# Neural-network predictions for known or invented materials (not simulated directly)

We ran ML-r2SCAN meta-GGA on Y3CoGe2Ir3Pt (Fm-3m) and found that its K_0 is 154 GPa.
When amorphous P64Mo36 oxynitride with 20% N is calculated with ML-r2SCAN+rVV10 (remark: a learned potential made the glass), the elastic modulus is 76 GPa.